Calculated results with some random noise added

baddeleyite-type HfO2, barium–sulfur complex (Ba_Hf–S_O) | approximate HSE06 (remark: Ba_Hf–S_O(+4) may not be converged; the host may rearrange around Ba_Hf(0)) | pair binding energy for (Ba_Hf–S_O)^+4 from Ba_Hf^0 + S_O^+4 (positive = bound) 4.09 eV